non-crystalline SiO2-Sc2O3-La2O3 (molar ratio 60.1:25.2:14.7) by ML-r²SCAN (remark: a learned potential made the glass) => static dielectric constant 13
non-crystalline Al0.36B0.31Mg0.17Zr0.16O0.72N0.52 by ML-r²SCAN (remark: a learned potential made the glass) => static dielectric constant 11
non-crystalline ZnO-GeO2-SiO2-HfO2 (molar ratio 35:28:21:16) by ML-r²SCAN (remark: a learned potential made the glass) => static dielectric constant 10
non-crystalline P2O5-TiO2 (molar ratio 46:54) by ML-r²SCAN (remark: a learned potential made the glass) => static dielectric constant 10
non-crystalline Zr0.86Al0.14O0.61N0.88 by ML-r²SCAN (remark: a learned potential made the glass) => static dielectric constant 28
non-crystalline ZrO2-CaO (molar ratio 73:27) by ML-r²SCAN (remark: a learned potential made the glass) => static dielectric constant 21
amorphous Si81La19 oxide by ML-r²SCAN (remark: a learned potential made the glass) => static dielectric constant 6.9
amorphous Ti83Ta9Zr8 oxide by ML-r²SCAN (remark: a learned potential made the glass) => static dielectric constant 30
amorphous S9Se91 by ML-r²SCAN (remark: a learned potential made the glass) => static dielectric constant 8
non-crystalline Si0.57Al0.43O1.03N0.51 by ML-r²SCAN (remark: a learned potential made the glass) => static dielectric constant 7.3
non-crystalline In2O3-BaO-TiO2 (molar ratio 60:33.6:6.4) by ML-r²SCAN (remark: a learned potential made the glass) => static dielectric constant 16
non-crystalline Al2O3-Ta2O5-ZrO2 (molar ratio 34.1:28.5:37.4) by ML-r²SCAN (remark: a learned potential made the glass) => static dielectric constant 15